Learned estimates of DFT results (not first-principles results).

Calculations on In0.625Ga0.375P/InAs0.75P0.25 on InP(110) with ML-HSE06+SOC (remark: this method failed a lab check) yield a valence-band offset (first layer minus the second layer) of -0.4 eV.
Calculations on LaNi4Si4 in I4/m with ML-r2SCAN yield an estimated energy gap of 0.0 eV.
With ML-r2SCAN, we obtain for Zr5Ge3 on ZnS(110) an interface energy of -0.1 J m⁻².
Calculations on Na3RbI4 in Cmmm with ML-r2SCAN+rVV10 yield a hole effective mass mp* of 1.8 m₀.
Calculations on the (111) surface of Bi4Te5S in Cm with ML-r2SCAN yield a VBM depth below vacuum of 5.1 eV.
With ML-r2SCAN, we obtain for orthorhombic U15FeN20 in Fmm2 an incompressibility of 189 GPa.
Calculations on RhGa on SiGe (110) with ML-r2SCAN yield an interface energy of 0.5 J m⁻².
Calculations on rhombohedral Sb6O8Se in R-3 with ML-HSE06 yield an enthalpy of formation of -1.1 eV/atom.
Calculations on a Rh (111) coating on NaCl (110) (rock salt structure) with ML-r2SCAN+rVV10 with HSE06 band edges yield a Schottky barrier to the conduction band of 2.8 eV.
Calculations on the (001) surface of monoclinic BaHgTeS in P21/c with ML-r2SCAN+rVV10 yield a surface energy of 0.5 J m⁻².
Calculations on a Co2FeGa (110)/Sr3GeO (100) stack with ML-r2SCAN+rVV10 with HSE06 band edges (remark: this method failed a lab check) yield a Schottky barrier to the conduction band of 0.8 eV.
With ML-r2SCAN+rVV10 with HSE06 band edges, we obtain for AlGaAs2 (100) [zincblende (110)]/HfSe3 (001) a valence-band offset (film minus the substrate) of 0.4 eV.
With ML-r2SCAN, we obtain for monoclinic Ta6AlSn2C4 in Cm (remark: without LO-TO splitting) a highest-frequency Γ mode without LO–TO splitting of 711 1/cm.
With ML-r2SCAN, we obtain for the Al_Au + Au_Al antisite pair in orthorhombic Mg5Au6Al in Immm (charge: 0) an E_f (close antisite pair) of 0.6 eV.
With ML-r2SCAN+rVV10, we obtain for orthorhombic Zn3HfTe2 in Imm2 a shear modulus G of 21 GPa.
With ML-r2SCAN+rVV10 with HSE06 band edges, we obtain for the graphite/monolayer TiS3 contact (remark: this method failed a lab check) a Schottky barrier to the conduction band of 0.3 eV.